La5Si3 on GaP(001) was studied in ML-r2SCAN meta-GGA, where its interface energy equals -1.12 J/m². a CaBi<sub>2</sub> contact to BAs (001) was studied in ML-r2SCAN meta-GGA, where its interface energy equals -0.11 J/m².